Surrogate-model predictions

Within ML-estimated HSE06, chlorine at the silicon position paired with scandium at the silicon position (Cl_Si–Sc_Si) in 4H-SiC (remark: shallow levels aren't counted) is found to have an acceptor ionization energy (0/-1) of 2.44 eV.